Estimated by a model fitted to DFT

At the estimated HSE06 level, the $\mathrm{Se_{O}}$–$\mathrm{F_{i}}$ pair in monoclinic HfO$_2$ (remark: shallow levels aren't counted) shows a transition level below conduction band (+6/+5) of 5.54 eV.